A fitted model's guesses for known or invented materials:

film of tetragonal Cu₂ZnGeS₄(110) on cubic Cu₃NbS₄(110), lattice match 3 by ML-r2SCAN+rVV10 with HSE06 band edges → valence band discontinuity ΔE_v (positive if higher in Cu₂ZnGeS₄) 0.04 eV
Fdd2 PtF4(100) on P-31m SrSb2O6(10-11) by ML-r2SCAN+rVV10 with HSE06 band edges → valence band discontinuity ΔE_v (positive if higher in PtF₄) 0.15 eV
film of orthorhombic Ag₂SeO₄(011) on trigonal Pr₂O₂S(011̄1) by ML-r2SCAN+rVV10 with HSE06 band edges (remark: 4f levels left out) → valence band discontinuity ΔE_v (positive if higher in Ag₂SeO₄) -0.87 eV
film of wolframite-type NiWO₄(010) on cubic BaSnO₃(100), lattice match 3 by ML-r2SCAN+rVV10 with HSE06 band edges → valence band discontinuity ΔE_v (positive if higher in NiWO₄) -0.41 eV
film of rhombohedral NaHoS₂(0001) on tetragonal Y₂Ge₂O₇(100) by ML-r2SCAN+rVV10 with HSE06 band edges (remark: 4f levels left out) → valence band discontinuity ΔE_v (positive if higher in NaHoS₂) 3.57 eV
film of chalcopyrite CuAlTe₂(001) on sulvanite-type Cu₃VSe₄(100) by ML-r2SCAN+rVV10 with HSE06 band edges → valence band discontinuity ΔE_v (positive if higher in CuAlTe₂) -0.34 eV
film of tetragonal Si₃Ge(112) [diamond structure (110)] on cubic BaSnO₃(110) by ML-r2SCAN+rVV10 with HSE06 band edges → valence band discontinuity ΔE_v (positive if higher in Si₃Ge) 3.05 eV
film of monoclinic MgMoO₄(110) on anti-K2NiF4-type Ca₄P₂O(001), lattice match 2 by ML-r2SCAN+rVV10 with HSE06 band edges → valence band discontinuity ΔE_v (positive if higher in MgMoO₄) -3.88 eV
film of cubic AlP(111)B on cubic SnF₃(111) by ML-r2SCAN+rVV10 with HSE06 band edges → valence band discontinuity ΔE_v (positive if higher in AlP) 1.77 eV
film of monoclinic Y₂SiO₅(201̄) on tetragonal RbN₃(112), lattice match 3 by ML-r2SCAN+rVV10 with HSE06 band edges → valence band discontinuity ΔE_v (positive if higher in Y₂SiO₅) -0.61 eV
film of tetragonal Ba₂TiSi₂O₈(100) on tetragonal K₂HgO₂(001) by ML-r2SCAN+rVV10 with HSE06 band edges → valence band discontinuity ΔE_v (positive if higher in Ba₂TiSi₂O₈) -2.13 eV
R-3m Bi2Te2S(0001) on Fd-3m Si(110) by ML-r2SCAN+rVV10 with HSE06 band edges → valence band discontinuity ΔE_v (positive if higher in Bi₂Te₂S) -0.19 eV
film of matlockite-type BaHBr(001) on cubic FeSi(100) by ML-r2SCAN+rVV10 with HSE06 band edges → valence band discontinuity ΔE_v (positive if higher in BaHBr) -1.61 eV
film of half-Heusler NdPdBi(110) on cubic Mg₂Ge(110) by ML-r2SCAN+rVV10 with HSE06 band edges (remark: 4f levels left out) → valence band discontinuity ΔE_v (positive if higher in NdPdBi) 0.44 eV
film of tetragonal AlGaAs₂(100) [zincblende (110)] on orthorhombic CsS(101), lattice match 2 by ML-r2SCAN+rVV10 with HSE06 band edges → valence band discontinuity ΔE_v (positive if higher in AlGaAs₂) 0.49 eV
film of PbFCl-type NdSF(001) on cubic AlP(110) by ML-r2SCAN+rVV10 with HSE06 band edges (remark: 4f levels left out) → valence band discontinuity ΔE_v (positive if higher in NdSF) -1.22 eV
film of rhombohedral NaBiO₃(0001) on trigonal BaZnO₂(101̄0) by ML-r2SCAN+rVV10 with HSE06 band edges → valence band discontinuity ΔE_v (positive if higher in NaBiO₃) -1.95 eV
film of orthorhombic AlGaN₂(100) [wurtzite (11-20)] on cubic SrTiO₃(100) by ML-r2SCAN+rVV10 with HSE06 band edges → valence band discontinuity ΔE_v (positive if higher in AlGaN₂) 0.93 eV
film of orthorhombic SrCaGe(100) on tetragonal CuInS₂(110), lattice match 2 by ML-r2SCAN+rVV10 with HSE06 band edges → valence band discontinuity ΔE_v (positive if higher in SrCaGe) 0.70 eV
P-4m2 Ga2AsP(100) [zincblende (110)] on P-4m2 CdZnTe2(100) [zincblende (110)] by ML-r2SCAN+rVV10 with HSE06 band edges → valence band discontinuity ΔE_v (positive if higher in Ga₂AsP) 0.14 eV
film of monoclinic LaTaO₄(100) on tetragonal CuBSe₂(110) by ML-r2SCAN+rVV10 with HSE06 band edges → valence band discontinuity ΔE_v (positive if higher in LaTaO₄) -2.33 eV
film of cubic BaO(100) on cubic BN(110) by ML-r2SCAN+rVV10 with HSE06 band edges → valence band discontinuity ΔE_v (positive if higher in BaO) 2.03 eV
I41/amd HfSiO4(100) on P43212 ZnP2(001) by ML-r2SCAN+rVV10 with HSE06 band edges → valence band discontinuity ΔE_v (positive if higher in HfSiO₄) -3.81 eV
film of cubic RbF(100) on tetragonal CuGaS₂(101) by ML-r2SCAN+rVV10 with HSE06 band edges → valence band discontinuity ΔE_v (positive if higher in RbF) -2.61 eV